crystal; symmetry; system; theory; remark; result
interface between Sb and F-terminated diamond(110); -; -; ML-r²SCAN; -; interface energy -4.1 J/m²
melt-quenched amorphous Ga30.5Sr10.6Si5.1O28.5N25.3; -; -; ML-r2SCAN+rVV10; a learned potential made the glass; density 4.8 g/cm³
monoclinic Pb2HgO2Cl2; C2/m, #12; -; ML-r2SCAN+rVV10; -; predicted band gap 2.6 eV
orthorhombic BaGa2O4 (barium gallate); Pbcn, #60; point defect Ba_i; ML-r2SCAN with HSE06 band edges; further charges may be stable; transition level above valence band (+1/0) 4.7 eV
Hg0.4375Mg0.5625Se/Al0.25Ga0.75As0.75Sb0.25 heterojunction, strained to GaSb (001); -; -; ML-HSE06 + SOC; this method failed a lab check; electron barrier from the first layer into the second 0.2 eV
hexagonal Th3MnGe5; P-62m, #189; -; ML-r²SCAN; -; bulk modulus 94 GPa
tetragonal ZnF2(110) on a tetragonal Zr3GeO8(001) substrate; -; -; ML-r2SCAN+rVV10 with HSE06 band edges; -; valence offset (film less substrate) -0.8 eV
R-3m SrCN2(01-12) on P6322 CaTa4O11(11-20); -; -; ML-r2SCAN+rVV10 with HSE06 band edges; -; valence offset (film less substrate) 1.5 eV
orthorhombic V2Rh5Ge; Cmmm, #65; -; ML-r²SCAN; -; energy of formation -0.4 eV per atom
1L SnS in contact with Cu(111); -; -; ML-r2SCAN+rVV10 with HSE06 band edges; this method failed a lab check; electron barrier 0.9 eV
FeGe2; P4/mmm; neutral Ge vacancy, Ge-rich; ML-r²SCAN; -; defect formation energy 1.0 eV
rhombohedral Pr3TbO6; R-3, #148; point defect Va_O^{0}, O-rich; ML-r²SCAN; -; defect formation energy 6.8 eV
orthorhombic Zn(C2H5N5)(CO3); Pna2_1, #33; -; ML-r2SCAN+rVV10; -; energy of formation -0.5 eV per atom
interface between TaV2 and GaP(001); -; -; ML-r2SCAN with HSE06 band edges; this method failed a lab check; electron barrier 1.2 eV
CuZn(110)/rock salt-type KBr(001); -; -; ML-r2SCAN+rVV10 with HSE06 band edges; -; electron barrier 3.0 eV
hexagonal Li3N(11-20) grown on tetragonal SnO2(100); -; -; ML-r2SCAN+rVV10; this method failed a lab check; work of separation 2.2 J/m²
cubic Ti2FeNiRu6W2; Fm-3m, #225; -; ML-r²SCAN; -; energy of formation -0.3 eV per atom
triclinic C16H10S2 (1-10) surface; P-1, #2; -; ML-r2SCAN+rVV10; -; ionization potential 5.1 eV
GaN with an a-Mg0.5Y0.5O1.07N0.12 overlayer; -; -; ML-r2SCAN with hybrid band edges; "a learned potential made the glass; this method failed a lab check"; electron barrier 1.0 eV
rhombohedral ordered La2FGa0.5Al0.5; R-3m, #166; -; ML-r²SCAN; -; plasma frequency 2.3 eV
bcc hafnium; -; Y as a dilute alloying solute; ML-r²SCAN; -; heat of solution from its element 0.8 eV
orthorhombic Y3PbB; Pnma, #62; -; ML-r²SCAN; -; shear modulus 46 GPa
PbSnO4; P3; Sn vacancy; ML-DD-RSH-CAM; further charges may be stable; transition level above valence band (+1/0) 2.0 eV
orthorhombic BeTiN2 (110) surface; Pna2_1, #33; -; ML-RPBE; -; adsorption energy of H by RPBE -0.2 eV
triclinic Rb5Ba3Fe5O12; P-1, #2; -; ML-HSE; -; predicted band gap 2.5 eV
Mg2ScTaO6; Fm-3m; Mg on Sc's site, in the growth that favours it most; ML-r2SCAN with HSE06 band edges; further charges may be stable; formation energy with Fermi level in mid gap -0.6 eV
cubic TmMg(100) on hexagonal ZnO(10-10); -; -; ML-r2SCAN+rVV10 with HSE06 band edges; "this method failed a lab check; 4f levels left out"; electron barrier -0.2 eV
amorphous Fe74B21Nb5; -; -; ML-r²SCAN; "a learned potential made the glass; the modulus is about 15% above a fully relaxed glass's"; Young's modulus 175 GPa
AgInS2; R-3m; interstitial H, in the growth that favours it most; ML-r2SCAN with HSE06 band edges; further charges may be stable; formation energy with Fermi level in mid gap 1.0 eV
Zn0.1875Cd0.8125Se/Al0.25Ga0.75As heterojunction, strained to GaAs (110); -; -; ML-HSE06 + SOC; this method failed a lab check; hole barrier from the first layer into the second -0.5 eV
interface between Ti2Ga and AlP(001); -; -; ML-r2SCAN with HSE06 band edges; this method failed a lab check; electron barrier 0.5 eV
monoclinic Na2Sr3ZrO6; C2/m, #12; -; ML-r2SCAN+rVV10; -; hole mass 3.1 m_e